Task: estimate the ML-HSE06 result for a (112) slab of Bi12TeO20 [Cmcm, no. 63] (from the bulk band edges).
Answer: VBM depth below vacuum 5.3 eV

Task: estimate the ML-r2SCAN+D4 result for Sn4GePI [Ama2, no. 40].
Answer: enthalpy of formation -0.1 eV atom⁻¹

Task: estimate the ML-r2SCAN and PBEsol+U result for manganese diselenide (MnSe2) [Pa-3, no. 205].
Answer: ε∞ 11

Task: estimate the ML-r²SCAN result for a-Al0.43Zr0.32Ge0.25O1.78 (remark: a learned potential made the glass).
Answer: static k value 13

Q: What does ML-r²SCAN give for amorphous aluminum silicon oxynitride (Al0.65Si0.35O0.53N0.763) (remark: a learned potential made the glass)?
A: The static k value is 9.

Q: What does ML-r²SCAN give for K4OCl2 [I4/mmm]?
A: The effective mass of electrons is 0.5 m_e.

Task: estimate the ML-r²SCAN result for AmP3S9 [P-1, no. 2].
Answer: effective mass of electrons 12 m_e

Q: What does ML-r2SCAN+rVV10 with HSE06 band edges give for BaMg2As2(0001) on a CeO2(111) substrate?
A: The valence band offset Ev(BaMg2As2) − Ev(CeO2) is 2.5 eV.

Task: estimate the ML-HSE06 result for Ti4ZnCu3O12 [Im-3, no. 204].
Answer: estimated bandgap energy 3.2 eV

Task: estimate the ML-r²SCAN result for a (110) slab of Ga2LuLaSr2O8 [P21, no. 4].
Answer: surface energy per unit area 1.2 J/m²

Q: What does ML-r²SCAN give for AuPd4AgZr2Hf6 [Cmcm, no. 63]?
A: The shear elastic modulus is 47 GPa.

Q: What does ML-r²SCAN give for Pd6NiTe4 [P-3, no. 147]?
A: The incompressibility is 109 GPa.

Task: estimate the ML-HSE06 + SOC result for Al0.1875Ga0.8125As0.75P0.25/In0.25Ga0.75As0.5625P0.4375 on GaAs(001) (remark: this method failed a lab check).
Answer: conduction band offset Ec(In0.25Ga0.75As0.5625P0.4375) − Ec(Al0.1875Ga0.8125As0.75P0.25) -0.2 eV

Q: What does ML-r2SCAN+rVV10 with HSE06 band edges give for the Pd(100)/monolayer GeS junction (remark: this method failed a lab check)?
A: The n-type barrier height is 1.0 eV.

Q: What does ML-r2SCAN with HSE06 band edges give for Pt3In in contact with Ge(001) (remark: this method failed a lab check)?
A: The n-type barrier height is 0.7 eV.

Q: What does ML-r2SCAN with HSE06 band edges give for ZrNi3 on H-terminated diamond(111) (remark: this method failed a lab check)?
A: The n-type barrier height is 4.2 eV.

Task: estimate the ML-r2SCAN+rVV10 result for Al3PbAg4Sr2 [P-4m2, no. 115].
Answer: enthalpy of formation -0.2 eV atom⁻¹

Task: estimate the ML-DD-RSH-CAM result for Zn on Al's site in Ca3Al2Si3O12 [Ia-3d] (remark: further charges may be stable).
Answer: ε(+/0) − Ev 1.5 eV

Task: estimate the ML-r2SCAN+rVV10 result for dilute-limit Ir incorporation in elemental bismuth (Bi) [R-3m, no. 166].
Answer: E_sol relative to the pure solute element 1.9 eV

Task: estimate the ML-r2SCAN+rVV10 result for TaK2FNBr5 [Pnma, no. 62].
Answer: hole eff. mass 3.1 m_e

Task: estimate the ML-r²SCAN result for V and W on each other's sites in WV [Fd-3m] (charge: 0).
Answer: formation energy of a close antisite pair -0.1 eV

Task: estimate the ML-r2SCAN+rVV10 with HSE06 band edges result for monolayer InSe on Pb(100) (remark: this method failed a lab check).
Answer: n-type barrier height 0.1 eV

Q: What does ML-r2SCAN+rVV10 give for PtSe2(0001) on top of TaNi3(010) (remark: this method failed a lab check)?
A: The work of separation is 2.3 J/m².

Task: estimate the ML-r2SCAN, from the Fermi surface result for CsBa2Ca2Fe4O14 [I4/mmm].
Answer: directionally averaged Drude plasma energy 2.7 eV